Surrogate-model predictions

- Sc2O3 in Ia-3, vanadium migration by the interstitial mechanism, bixbyite, charge +3: ML-r2SCAN migration barrier 2.03 eV
- TiO2 in I4_1/amd, antimony diffusing interstitially, anatase, -1 charge state: estimated HSE06 migration barrier 1.04 eV